Calculated results with some random noise added

approximate hybrid DFT (HSE06) gives F_O-H_i in o-hafnium dioxide (space group Pca2_1, no. 29) a binding energy (positive if they attract) (F_O(-1) + H_i(-1) → F_O–H_i(-2)) of 0.66 eV.
approximate hybrid DFT (HSE06) gives N_O-Va_O in sapphire (aluminium oxide) a transition level above valence band (+1/0) of 4.24 eV.
approximate hybrid DFT (HSE06) gives S_C-H_i in 4H-carborundum (space group P6_3mc, no. 186) (remark: S_C–H_i(+3) is lower with its parts further apart) a transition level above valence band (+3/+1) of 0.7 eV.
approximate hybrid DFT (HSE06) gives P_Si-H_i in elemental silicon (Si) a binding energy (positive if they attract) (Fermi level at the valence band's top) of -0.46 eV.